Estimates from a network trained on simulations for real and hypothetical materials.

Mg8SbAsP2Br4 (C2); ML-r2SCAN+rVV10; energy of formation -1.01 eV/atom